# Values estimated by a neural network for known or invented materials

With ML-HSE06 hybrid DFT, we obtain for BaCuSnP (space group P4/nmm) an estimated energy band gap of 0.00 eV.
Calculations on Pm-3m LuMg(100) on Pnma SrTa2O6(101) with ML-r²SCAN+rVV10 with HSE06 band edges (remark: this method failed a lab check) yield a Schottky barrier height for electrons of 0.22 eV.
With ML-r2SCAN meta-GGA, we obtain for a dilute Ru solute in W (space group Im-3m) an enthalpy of solution from the pure element of 0.86 eV.
With ML-r2SCAN meta-GGA, we obtain for a crystalline Pd$_3$HfN$_4$/amorphous Al$_2$O$_3$ stack (remark: a learned potential made the glass; this method failed a lab check) an eWF of 4.33 eV.
Calculations on LaRh2Sn (space group Pmmn) with ML-r2SCAN meta-GGA yield a B$_0$ of 96 GPa.
Calculations on the Sr$_2$Pd$_4$Ga$_3$Bi(110) surface (space group No. 115) with ML-r2SCAN meta-GGA yield a work function φ of 3.59 eV.
Calculations on LaBiW2O9 (space group C2/c) with ML-HSE06 with spin-orbit coupling where it matters, over all directions yield a conduction-band effective mass of 2.34 m_e.
Calculations on bilayer NbRuTe4 with ML-r²SCAN+rVV10 (remark: this method failed a lab check) yield a W$_{sep}$ of 0.372 J m⁻².
With ML-HSE06 hybrid DFT, we obtain for Ra$_2$Pa$_2$O$_7$ (space group No. 63) a static dielectric constant ε$_0$ of 21.6.
Calculations on Zr3V2Cr8Si9 (space group P63/mcm) with ML-r2SCAN meta-GGA yield a plasma energy ħω_p of 1.45 eV.
With ML-r²SCAN+rVV10, we obtain for bilayer ThCl2 (remark: this method failed a lab check) a W$_{sep}$ of 0.230 J m⁻².
Calculations on Cu$_3$Au(111) in contact with polar orthorhombic hafnia-structured HfO$_2$(100) with ML-r²SCAN+rVV10 with HSE06 band edges yield a Schottky barrier height for electrons of 1.94 eV.